Calculated results with some random noise added

Formula  Symmetry  Case  Method  Remark  Result
monoclinic HfO2  P21/c  S on O's site next to W on Hf's site  approximate HSE06  a level of S_O–W_Hf may be missing  binding energy (neutral defects, energy cost of separating the pair) 1.35 eV
theta-Al2O3  -  (V_{O} + H_{i}) complex  approximate HSE06  the atom fills the vacancy  (3+/+) thermodynamic transition level above the valence band edge 2.13 eV
wurtzite OZn  -  (Na_{Zn} + S_{O}) complex  approximate HSE06  -  (+/-) thermodynamic transition level above the valence band edge 1.13 eV
wurtzite GaN  -  (As_{N} + P_{N}) complex  approximate HSE06  -  binding energy ((As_{N}–P_{N})^{+} from As_{N}^{+} + P_{N}^{0}, energy cost of separating the pair) 0.51 eV
diamond cubic Si  Fd-3m  Ge on Si's site next to In on Si's site  approximate HSE06  Ge_Si–In_Si(0) may not be converged  binding energy (neutral defects, energy cost of separating the pair) 0.2 eV
HfO4Si  I4_1/amd, No. 141  (P_{Si} + V_{Hf}) complex  approximate HSE06  P_Si–v_Hf can rearrange into a lower defect  binding energy (neutral defects, energy cost of separating the pair) 5.56 eV
3C-CSi  -  diffusion of interstitial Sn, q=+4  approximate r2SCAN  -  barrier to long-range migration in three dimensions 4.77 eV
monoclinic ZrO2  P21/c  Ge on Zr's site next to Ta on Zr's site  approximate HSE06  some electrons of Ge_Zr–Ta_Zr(-2) may be the host's own  (-/2-) thermodynamic transition level below the conduction band edge 0.01 eV